{"compound": "ZnSe/GaAsP (P fraction 0.125) heterostructure, strained to In0.0625Al0.9375P (001)", "method": "ML-HSE06 + SOC", "predicted energy gap of ZnSe [eV]": 2.31}
{"compound": "triclinic C17H21N", "space_group": "P-1, triclinic", "method": "ML-r²SCAN + SOC", "E_g (r2SCAN+SOC) [eV]": 3.56}
{"compound": "MnCo2", "space_group": "Fd-3m", "method": "ML-r²SCAN", "spin polarization ratio at the Fermi level [%]": -62}
{"compound": "orthorhombic intermetallic Hf2Zn2Pt", "space_group": "Cmmm, orthorhombic", "method": "ML-r²SCAN", "reflectance at 650 nm [%]": 53.8}